Estimated by a model fitted to DFT

alpha-SnO, Mo-on-Sn substitution adjacent to a C-on-Sn substitution (Mo$_\text{Sn}$–C$_\text{Sn}$)
functional: surrogate HSE06
remark: shallow levels aren't counted
charge-state transition level (2+/+) referenced to the VBM: 0.46 eV

AlN, Nb-on-Al substitution adjacent to a Na-on-Al substitution (Nb$_\text{Al}$–Na$_\text{Al}$)
functional: ML-estimated HSE06
remark: shallow levels aren't counted
charge-state transition level (0/-) referenced to the VBM: 4 eV

monoclinic HfO$_2$, Na interstitial defect adjacent to a N interstitial defect (Na$_\text{i}$–N$_\text{i}$)
functional: surrogate HSE06
remark: shallow levels aren't counted
charge-state transition level (0/2-) referenced to the VBM: 3.47 eV

θ-Al$_2$O$_3$, Zr-on-Al substitution adjacent to a Te-on-O substitution (Zr$_\text{Al}$–Te$_\text{O}$)
functional: ML-HSE06
remark: shallow levels aren't counted
charge-state transition level (+/0) referenced to the VBM: 5.15 eV

β-Si$_3$N$_4$ [P6$_3$/m, hexagonal], Si antisite on the N site adjacent to an In-on-Si substitution (Si$_\text{N}$–In$_\text{Si}$)
functional: ML-estimated HSE06
remark: shallow levels aren't counted
charge-state transition level (3+/2+) referenced to the VBM: 1.04 eV

monoclinic InGaZnO$_4$ [P2/m, monoclinic], Zn antisite on the Ga site adjacent to an O antisite on the In site (Zn$_\text{Ga}$–O$_\text{In}$), chemically ordered alloy
functional: ML-estimated HSE06
remark: shallow levels aren't counted
charge-state transition level (0/-) referenced to the VBM: 2.25 eV

α-quartz SiO$_2$, Cu interstitial defect adjacent to a N-on-O substitution (Cu$_\text{i}$–N$_\text{O}$)
functional: estimated HSE06
remark: shallow levels aren't counted
charge-state transition level (0/2-) referenced to the VBM: 6.98 eV

monoclinic HfZrO$_4$ [Pc, monoclinic], Zr-site vacancy adjacent to a Na-on-Zr substitution (V$_\text{Zr}$–Na$_\text{Zr}$), chemically ordered alloy
functional: estimated HSE06
remark: shallow levels aren't counted
charge-state transition level (5-/7-) referenced to the VBM: 2.62 eV

cubic CaF$_2$, Re-on-Ca substitution adjacent to a Mo-on-Ca substitution (Re$_\text{Ca}$–Mo$_\text{Ca}$)
functional: ML-estimated HSE06
remark: shallow levels aren't counted
charge-state transition level (4+/3+) referenced to the VBM: 3.37 eV

tetragonal HfSiO$_4$ [I4$_1$/amd, tetragonal], Zn-on-Si substitution adjacent to a B-on-Si substitution (Zn$_\text{Si}$–B$_\text{Si}$)
functional: surrogate HSE06
remark: shallow levels aren't counted
charge-state transition level (0/-) referenced to the VBM: 1.23 eV

Si, Cl interstitial defect adjacent to substitutional Pt (Cl$_\text{i}$–Pt$_\text{Si}$)
functional: estimated HSE06
remark: shallow levels aren't counted
charge-state transition level (0/-) referenced to the VBM: 0.93 eV

beta-Ga$_2$O$_3$, Na-on-Ga substitution adjacent to a F-on-O substitution (Na$_\text{Ga}$–F$_\text{O}$)
functional: estimated HSE06
remark: shallow levels aren't counted
charge-state transition level (+/0) referenced to the VBM: 0.8 eV

ZnO, S-on-O substitution adjacent to a C-on-O substitution (S$_\text{O}$–C$_\text{O}$)
functional: surrogate HSE06
remark: shallow levels aren't counted
charge-state transition level (0/-) referenced to the VBM: 2.23 eV

zinc-blende SiGe [F-43m], B on Ge's site next to Pt on Ge's site, an ordered alloy
functional: ML-predicted HSE06
remark: shallow levels aren't counted
charge-state transition level (0/-) referenced to the VBM: 0.32 eV

GaSb, O-on-Sb substitution adjacent to a C-on-Ga substitution (O$_\text{Sb}$–C$_\text{Ga}$)
functional: surrogate HSE06
remark: shallow levels aren't counted
charge-state transition level (2+/+) referenced to the VBM: 0.09 eV

ceria (CeO$_2$), H interstitial defect adjacent to a P-on-Ce substitution (H$_\text{i}$–P$_\text{Ce}$)
functional: estimated HSE06
remark: shallow levels aren't counted
charge-state transition level (2+/0) referenced to the VBM: 2.76 eV

anatase TiO2 [I41/amd], C on O's site next to Ga on Ti's site
functional: ML-predicted HSE06
remark: shallow levels aren't counted
charge-state transition level (3+/+) referenced to the VBM: 3.3 eV